amorphous Si–Y–O–N (31.1 at.% Si, 4.2 at.% Y, 56.9 at.% O and 7.8 at.% N) by an ML model of a learned potential -> mass density (ρ) 2.66 g/cm³
amorphous Si0.79Sc0.17La0.04O1.895 by an ML model of a learned potential -> mass density (ρ) 2.54 g/cm³
amorphous AsTe (atomic ratio As:Te = 21:79) by an ML model of a learned potential -> mass density (ρ) 5.67 g/cm³
amorphous La17.9Sr13Si9.8O59.3 by an ML model of a learned potential -> mass density (ρ) 4.92 g/cm³
amorphous As41Sb21Ga12Se26 by an ML model of a learned potential -> mass density (ρ) 5.13 g/cm³
amorphous GaSiTe (atomic ratio Ga:Si:Te = 24:9:67) by an ML model of a learned potential -> mass density (ρ) 4.96 g/cm³
amorphous As3S by an ML model of a learned potential -> mass density (ρ) 3.95 g/cm³
amorphous Ge7Si3 by an ML model of a learned potential -> mass density (ρ) 4.50 g/cm³
amorphous Si–Al–O–N (26 at.% Si, 12.8 at.% Al, 41 at.% O and 20.2 at.% N) by an ML model of a learned potential -> mass density (ρ) 2.70 g/cm³
amorphous GaAsSe (atomic ratio Ga:As:Se = 8:54:38) by an ML model of a learned potential -> mass density (ρ) 4.49 g/cm³
amorphous Al68Si20Ti12 oxide by an ML model of a learned potential -> mass density (ρ) 2.87 g/cm³
amorphous Si27.6Al3.8Y3.1O65.5 by an ML model of a learned potential -> mass density (ρ) 2.46 g/cm³
amorphous Ta56Al44 oxide by an ML model of a learned potential -> mass density (ρ) 5.57 g/cm³
amorphous Zn14.9Si14.9Sr12.8O57.4 by an ML model of a learned potential -> mass density (ρ) 3.67 g/cm³
amorphous As98Al2 oxynitride with 8% N by an ML model of a learned potential -> mass density (ρ) 3.63 g/cm³
amorphous GaAsSe (atomic ratio Ga:As:Se = 31:8:61) by an ML model of a learned potential -> mass density (ρ) 4.49 g/cm³